Surrogate-model predictions

We ran ML-estimated r2SCAN+rVV10 on PtP2(110)/LaFeO3(100) and found that its ideal work of separation is 1.59 J m-2.